Machine-learning estimates, not calculations

Within surrogate HSE06, substitutional Ag on the Ga site with the Nb_Ga substitutional defect as its nearest neighbour in wurtzite GaN is found to have a binding energy (positive if they attract) (Fermi level at mid-gap) of 2.08 eV.